This document contains no calculations or measurements, only machine-learned estimates of what each named method would give. Some random noise has been added.

The ML-predicted HSE06 value of the binding energy (positive if they attract) (between neutral defects) for a pair made of an interstitial Na atom and Li substituting for W in 2H-WSe₂ is about 1.6 eV.
Here the binding energy (positive if they attract) (between neutral defects) for a pair made of substitutional lithium and substitutional palladium (Li(Ge)–Pd(Ge)) in diamond-cubic Ge (#227) is given by ML-predicted HSE06 as 0.7 eV.
Next is Si on Ca's site next to interstitial Ag in CaF2 (Fm-3m), where ML-predicted HSE06 puts the association energy (neutral defects, positive if bound) at 0.1 eV.
With exchange and correlation described by ML-predicted r2SCAN, the film-substrate work of separation (including relaxation, with the impurity remaining on the surface where it is more stable) for gold(001)/iridium monosilicide (011) with 10.2 atoms of sulfur per square nanometre between film and substrate (remark: not checked against measurements) is 0.5 J/m².
Turning to As on O's site next to interstitial Pd in alpha-SnO (P4/nmm), the ML-predicted HSE06 binding energy of the complex (energy cost of separating the pair) for neutral defects amounts to 0.9 eV.
Property: binding energy (positive if they attract) (between neutral defects); system: a defect pair of B replacing Al and an Al interstitial in AlN; ML-predicted HSE06 value: 2.65 eV.
System: the Ag–Nb complex (Agᵢ–Nbᵢ) in germanium (Ge); functional: ML-predicted HSE06; binding energy (positive means attraction) for neutral pair from neutral constituents: about 0.8 eV.
The predicted interface segregation energy for one germanium atom in place of a host Si atom at the junction of Ni3Ge and silicon(111) (remark: an idealized interface), using ML-predicted r2SCAN, is 0.0 eV.
Note on an extra nickel atom between lattice sites where rhodium dioxide meets SiGe(100) (remark: an idealized interface): interfacial segregation energy (energy at the preferred interface site, taking the semiconductor interior as zero) with ML-predicted r2SCAN is about -1.5 eV.
With exchange and correlation described by ML-predicted HSE06, the complex binding energy (> 0 is attractive) for neutral pair from neutral constituents for a pair made of a Co dopant on a Ga site and B in an interstitial position in InGaZnO₄ (P2/m, atomically ordered alloy) is about 1.24 eV.
Here the binding energy for neutral defects (positive = bound) for a nearest-neighbor Sc$_\text{i}$–Mo$_\text{i}$ pair in θ-Al$_{2}$O$_{3}$ (No. 12) is given by ML-predicted HSE06 as about 1.19 eV.
Method: ML-predicted r2SCAN; property: energy of segregation (dopant at the optimal interface site minus dopant in the semiconductor); structure: beryllium substituting for Si at the interface of silicon(111) with an overlayer of Er5Si3 (remark: an idealized interface); value: -1.7 eV.
Applied to the Sb_Si substitutional defect at an interface site in the ZrMo2 (relaxed from COD 1522745)/silicon(100) stack (remark: an idealized interface), ML-predicted r2SCAN gives the interface segregation energy (referenced to the dopant inside the semiconductor, negative if the best interface site attracts it) as -1.05 eV.
We consider Ru on La's site next to interstitial Ru in hexagonal La2O3 (P-3m1), for which the ML-predicted HSE06 binding energy for neutral pair from neutral constituents (positive if bound) is about 2.4 eV.
Estimated binding energy E_b (neutral defects, energy released on pairing) for the Ca_Ge-F_i complex in zincblende Si0.5Ge0.5 (an ordered alloy) (ML-predicted HSE06): 1.8 eV.
The ML-predicted HSE06 prediction for the total binding energy (fully separated minus clustered, neutral charge states throughout) of a vacancy with two As and one Mg on neighbouring lattice sites in α-Ge is about 4.9 eV.
